B₂O₃ (space group Cmc2₁), F_O, defect formation energy minimized over growth conditions by ML-r2SCAN with HSE06 band edges (remark: further charges may be stable) → formation energy with the Fermi level at midgap 1.8 eV
In0.5Ga0.5As0.8125P0.1875/In0.9375Ga0.0625P on GaAs(001) by ML-HSE06 + spin-orbit coupling (remark: this method failed a lab check) → barrier height for holes going from In₀.₅Ga₀.₅As₀.₈₁₂₅P₀.₁₈₇₅ to In₀.₉₃₇₅Ga₀.₀₆₂₅P 0.4 eV